Approximate values from a learned model for possibly hypothetical materials

Calculations on Na migration by the interstitial mechanism in Na2TaNbO6 (space group R3) (charge: 1, path: the easiest) with ML-r2SCAN on a learned potential's paths yield an activation energy for migration of 0.54 eV.

With ML-r2SCAN with HSE06 band edges, we obtain for an aluminum-on-scandium antisite defect in hexagonal ScAlCO (space group P6_3mc, no. 186) (under the most favorable growth conditions for the defect) (remark: further charges may be stable) a defect formation energy with EF halfway between the VBM and CBM of 0.59 eV.

Calculations on orthorhombic PbTi2O6 (space group Pbcn, no. 60) with ML-r2SCANh (remark: without LO-TO splitting) yield a highest Γ-point phonon frequency of 810 cm-1.

With ML-r2SCAN, we obtain for RuS2 (space group Pa-3) (at 300 K) an isotopically pure lattice thermal conductivity of 34 W/mK.